A fitted model's guesses for materials that may not exist (not calculations)

BaO3(102) surface (No. 113) by ML-r²SCAN+rVV10 -> E_surf 0.7 J/m²